compound	method	remark	E [GPa]
amorphous Sn35Sb11As16Te38	ML-r²SCAN+rVV10	a learned potential made the glass	28